InP–a-Al<sub>0.7</sub>Si<sub>0.3</sub>O<sub>1.2</sub>N<sub>0.3</sub> interface by ML-r2SCAN with hybrid band edges (remark: a learned potential made the glass; this method failed a lab check) → conduction-band offset (Al<sub>0.7</sub>Si<sub>0.3</sub>O<sub>1.2</sub>N<sub>0.3</sub> minus InP) 3.1 eV
YHCl2 (R3m) by ML-r2SCAN+rVV10 → effective mass of electrons 1.6 m_e
(110) schafarzikite-type MgSb<sub>2</sub>O<sub>4</sub> surface, from the bulk band edges by ML-hybrid DFT (HSE06) → ionisation energy 7.1 eV
CaCl<sub>2</sub>O<sub>2</sub> (P-3m1), chlorine–calcium anti-site defect pair, charge: 0 by ML-DFT (r2SCAN) → formation energy of a close antisite pair 3.0 eV
Cr<sub>4</sub>HgAs<sub>4</sub>Se (R3m) by ML-r2SCAN+rVV10 → E<sub>form</sub> -0.3 eV per atom
(010) Fe<sub>6</sub>Al<sub>3</sub>Mn<sub>2</sub>Hf surface (Pmm2) by ML-DFT (r2SCAN) → E<sub>surf</sub> 2.1 J/m2
amorphous Ti<sub>0.42</sub>Si<sub>0.35</sub>P<sub>0.23</sub>O<sub>2.12</sub> by ML-DFT (r2SCAN) (remark: a learned potential made the glass) → static dielectric constant ε<sub>0</sub> 9
Sb<sub>2</sub>SeS<sub>2</sub> (P2<sub>1</sub>/c), vacancy on the Se sublattice (V<sub>Se</sub>) by ML-hybrid DFT (HSE06) (remark: further charges may be stable) → (-/0) defect level above the top of the valence band 1.4 eV